- tetragonal Zr₄WZn₃ (space group P4/mmm): ML-r2SCAN G 47.9 GPa
- orthorhombic Cs₃Be₂B₃Te₈ (space group P222₁): ML-r2SCAN ε∞ (r2SCAN) 5.12
- triclinic C₈H₁₂BClN₄Te₂Zn (space group P1̄): ML-r2SCAN+rVV10 conduction-band effective mass 3.3 mₑ
- Y3MnO7 (space group C2221), at 300 K: ML-r2SCAN+U lattice thermal conductivity κl in the absence of isotopic disorder 2.96 W m-1 K-1
- 1L InSe/CoSi₂(110) interface: ML-r2SCAN+rVV10 with HSE06 band edges (remark: this method failed a lab check) n-type barrier height 0.51 eV
- CuAlSe2 (space group I-42d), Se on Al's site: ML-HSE06 (remark: further charges may be stable) (+/0) defect level above the top of the valence band 0.41 eV
- Y2Sc4B12N3 (space group P-4m2): ML-r2SCAN predicted band gap 0.00 eV
- MgGa2SiAs4 (space group I-42m), Al on Mg's site: ML-r2SCAN with HSE06 band edges (remark: further charges may be stable) (+/0) defect level above the top of the valence band 1.58 eV
- monoclinic Ag₂HgSnTe₃S (space group Cm), I on the Te site: ML-DD-RSH-CAM (remark: further charges may be stable) (+/0) defect level above the top of the valence band 0.56 eV
- orthorhombic CsCdP₃O₉ (space group Pnma), C on the O site: ML-HSE06 (remark: further charges may be stable) (0/-) defect level above the top of the valence band 3.08 eV
- tetragonal SnSe₂ (space group I4̄2d), As on the Sn site: ML-HSE06 (remark: further charges may be stable) (0/-) defect level above the top of the valence band 1.20 eV
- orthorhombic Sr₃As₄S₉ (space group Pna2₁): ML-r2SCAN static dielectric constant 15.0